Q: What does ML-HSE06+SOC give for the AlAs/In0.4375Al0.25Ga0.3125P interface, strained to In0.1875Al0.8125As (001) (remark: this method failed a lab check)?
A: The conduction-band offset (In0.4375Al0.25Ga0.3125P minus AlAs) is 0.09 eV.

Q: What does ML-r2SCAN meta-GGA give for crystalline Nb3AlN4 on a HfO2 substrate, interfacial oxygen 4.5 nm⁻² (remark: a learned potential made the glass)?
A: The rigid work of separation is 4.97 J/m2.